Estimates, from a fitted model

# ML-estimated average volume per atom [Å³ per atom]
ZrCdS$_3$ | 22
DyCo2P2 | 13.9
LiPb$_2$RuO$_6$ | 12.3
Rb$_6$Ti$_2$P$_6$O | 30
C$_5$H$_{0.8}$F$_{1.2}$O$_7$P | 13.5
Sb$_2$Re | 22
O$_{13}$Rb$_4$Re$_6$ | 14.6
BaSrAl$_4$H$_4$ | 17.6
AgBi$_2$Se$_3$Br | 27
LiSbHg3O6 | 13.8
Sr2BN | 24
La$_2$CdS$_2$O$_2$ | 20
NiTe6Br3 | 30
C$_4$CoKN$_4$ | 18.1
AgC$_2$O$_2$F$_3$ (C2/c, No. 15) | 12.8
TiSO | 14.9
Sr$_4$Fe$_3$Cd$_2$Se$_2$O$_7$ | 16.0
Gd$_3$Ni$_7$B$_2$ | 13.7
Na$_3$TiBr$_6$ | 28
C2 P2I2F11 | 17.9
NbFeSe$_4$ | 21
TmPS | 18.9
Se$_3$PCu$_3$S | 19.8
Ca$_2$TbSbO$_6$ | 13.2
KNb$_4$O$_{17}$P$_2$Tl$_3$ | 14.9
Cs3Eu3ZrP3S14 | 28
Sr$_3$GeH$_{12}$I$_2$O$_{17}$ | 11.0
H$_5$PdSI$_4$O$_3$F$_3$ | 18.9
P21/m V2Zn2Se2O11 | 12.9
Ho3Al7Ag2 | 19.1
K$_2$AlB$_5$H$_{38}$Te$_6$ | 13.7
Mg$_3$Al$_2$Si$_3$Se$_{12}$ | 24